Surrogate-model predictions for materials that may not exist (not simulated directly).

When CaSi(PO4)2 (No. 12) is calculated with ML-DFT-HSE06, the high-frequency dielectric constant is 2.70.